Estimates, from a fitted model

# ML-estimated elastic constant C11 [GPa]; ML-estimated thermal conductivity [W/mK]
erbium disilicide (P6_422, No. 181) is 150 25.2
trititanium tetranitride is 440 7.1
AgBiCl6K2 is 40 0.422
ClMnRh is 120 11.2
Mn0.96Mg0.04F2 is 110 4.51